P-3m1 Sb2Te(0001) on P63/mmc ScAl3C3(0001) by ML-r2SCAN+rVV10 (remark: this method failed a lab check) → work of separation 1.17 J/m²
film of cubic SnF3(100) on tetragonal BaWO4(001) by ML-r2SCAN+rVV10 (remark: this method failed a lab check) → work of separation 0.63 J/m²
film of M'-type GdTaO4(001) on body-centered cubic W(110) by ML-r2SCAN+rVV10 (remark: this method failed a lab check) → work of separation 2.31 J/m²
film of rhombohedral Ba3Nb2O8(01-12) on trigonal SrMg2As2(0001) by ML-r2SCAN+rVV10 (remark: this method failed a lab check) → work of separation 0.85 J/m²
film of Co2Si-type Ni2Ge(001) on cubic ZrB12(100) by ML-r2SCAN+rVV10 (remark: this method failed a lab check) → work of separation 3.57 J/m²
film of hexagonal Re(0001) on rhombohedral ZnTiO3(0001) by ML-r2SCAN+rVV10 (remark: this method failed a lab check) → work of separation 1.53 J/m²
film of trigonal SnSe2(0001) on monoclinic La2SiO5(100) by ML-r2SCAN+rVV10 (remark: this method failed a lab check) → work of separation 0.35 J/m²
P42/mnm IrO2(101) on Fm-3m BaS(100), fit 2 by ML-r2SCAN+rVV10 (remark: this method failed a lab check) → work of separation 1.10 J/m²